Provenance: each value below was estimated by a machine-learned model emulating the named method, and none was calculated or measured. Some random noise has been added.

In surrogate r2SCAN, the work of separation after relaxation associated with Ag (111) in contact with HfO2 (101) (tetragonal zirconia type) across an interface containing carbon at 8.9 atoms per nm² (remark: not checked against measurements) is about 0.2 J m⁻².
Result for Ru (0001)/tugarinovite-structured MoO2 (100) with 0.85 ML of aluminum between film and substrate (remark: not checked against measurements), surrogate r2SCAN level, work of separation after relaxation: 2.1 J m⁻².
Using surrogate r2SCAN, we find that the interfacial work of separation (both surfaces relaxed, impurity retained by the one that binds it more strongly) for Al (001) on Al-ended aluminium diboride-structured AlB2 (0001) with 0.27 ML of boron trapped beneath the film (remark: not checked against measurements) is about 1.8 J m⁻².
Estimated relaxed interfacial work of separation for the Mo (110)/pseudobrookite-structured Ta3N5 (110) boundary decorated with zirconium at 0.19 monolayer coverage (remark: this method failed its lab check) (surrogate r²SCAN+rVV10): 2.6 J m⁻².
For Rh (111) on β-NaFeO2-structured LiGaO2 (010) with fluorine at a coverage of 0.62 ML trapped beneath the film (remark: this method failed a lab check: a work of adhesion's change between two substrates), surrogate r²SCAN+rVV10 gives the relaxed work of separation (cost per unit area of detaching the film, with the impurity on the more favourable face) as 1.48 J m⁻².
The surrogate r²SCAN+rVV10 prediction for the work of separation (relaxed, with the impurity staying on whichever surface gives the lower energy) of In (101) in contact with Ta-ended ε-Fe2N-structured Ta2N (0001) across an interface containing 3.3 atoms/nm² of chlorine (remark: this method has passed no lab check, and failed one on pairs that react) is about 1.6 J m⁻².
When Ti (0001)/niobium monoxide-structured NbO (110) with sulfur at 0.60 monolayer coverage between film and substrate (remark: not checked against measurements) is treated with surrogate r2SCAN, the film-substrate work of separation (including relaxation, with the impurity remaining on the surface where it is more stable) is 2.4 J m⁻².
What does surrogate r2SCAN give for the interfacial work of separation (both surfaces relaxed, impurity retained by the one that binds it more strongly) of the interface between Ir (111) and HfO2 (101) (tetragonal zirconia type) containing hydrogen at a dose of 1.3e15 cm^-2 (remark: not checked against measurements)? 0.3 J m⁻².
[surrogate r2SCAN] The relaxed adhesion energy (work per area to split the interface, minimized over which surface keeps the impurity) for the CoAl (110)-on-ZrO2 (-111) (baddeleyite type) interface carrying aluminum at an areal density of 12.8 nm^-2 (remark: not checked against measurements) is 0.78 J m⁻².
Note on the Ni (111)/ZrO2 (111) (baddeleyite type) junction incorporating phosphorus at 8.1 atoms per nm² (remark: this method failed a lab check: a work of adhesion's change between two substrates): relaxed work of adhesion with surrogate r²SCAN+rVV10 is 0.5 J m⁻².
This section concerns Ce (001) on C40-structured TaSi2 (10-11) with 1.4e15 atoms/cm² of manganese where the two meet (remark: this method has passed no lab check, and failed one on pairs that react), whose work of separation (relaxed, with the impurity staying on whichever surface gives the lower energy) in surrogate r²SCAN+rVV10 is about 3.6 J m⁻².
The work of separation (relaxed separated slabs minus the joined interface, per unit area, with the impurity on its preferred side) that surrogate r2SCAN assigns to CuAu (101) on C40-structured TaSi2 (11-21) with fluorine impurities at 6.1e14 cm⁻² trapped beneath the film (remark: not checked against measurements) is 0.9 J m⁻².
Property: work of separation; system: Au (111) bonded to rock salt-structured VC (001) with hydrogen at 1.00 monolayer coverage in between (remark: not checked against measurements); surrogate r2SCAN value: 0.22 J m⁻².
